Estimated by a model fitted to DFT

Ca (111) coating on CuAl2-structured W2B (101) by ML-predicted r2SCAN+rVV10 (remark: this method has passed no lab check, and failed one on pairs that react) → W_sep 2.59 J m-2
film of Pnma YScO3 (001) on P4/nmm LaOF (100) by ML-predicted r2SCAN+rVV10 → W_sep 1.57 J m-2
Fm-3m Ag(111) on I41md NbP(101) by ML-predicted r2SCAN+rVV10 → W_sep 2.08 J m-2
film of P6/mmm LaGa2 (10-11) on P-6m2 WC (10-10) by ML-predicted r2SCAN+rVV10 → W_sep 2.82 J m-2
film of P-3m1 TiTe2 (0001) on Pmn21 Cu2MgSiSe4 (010) by ML-predicted r2SCAN+rVV10 (remark: this method failed a lab check: work of separation) → W_sep 0.33 J m-2
film of P63mc CdS (0001)B on F-43m AlAs (111)A by ML-predicted r2SCAN+rVV10 → W_sep 2 J m-2
film of Pbcm CaNb2O4 (100) on I-42d CdSnP2 (100) by ML-predicted r2SCAN+rVV10 → W_sep 1.23 J m-2
Pm-3m PrB6(111) on P-3m1 ZrTe2(0001) by ML-predicted r2SCAN+rVV10 → W_sep 0.45 J m-2
I4/mmm Ca4P2O(001) on F-43m TiPtSn(100) by ML-predicted r2SCAN+rVV10 → W_sep 1.58 J m-2
film of R-3m B6As (0001) on P-3m1 MgO2H2 (0001) by ML-predicted r2SCAN+rVV10 → W_sep 0.37 J m-2
film of P63/mmc Tc (0001) on P6422 TaSi2 (10-10) by ML-predicted r2SCAN+rVV10 → W_sep 4.4 J m-2
film of R-3c Zr3O (0001) on Pm-3m HfIr3 (110) by ML-predicted r2SCAN+rVV10 → W_sep 6.29 J m-2
film of Pnma Ba3GeO (010) on F-43m GaP (100) by ML-predicted r2SCAN+rVV10 → W_sep 1.32 J m-2
film of Pm-3n Mo3Ge (111) on P41212 Ti5Si4 (100) by ML-predicted r2SCAN+rVV10 → W_sep 4.84 J m-2
film of Cmcm CaPtO3 (010) on I-42d CuBSe2 (110) by ML-predicted r2SCAN+rVV10 → W_sep 0.97 J m-2
film of I-42d CuGaSe2 (110) on R-3 TiNb3O6 (10-11) by ML-predicted r2SCAN+rVV10 → W_sep 0.96 J m-2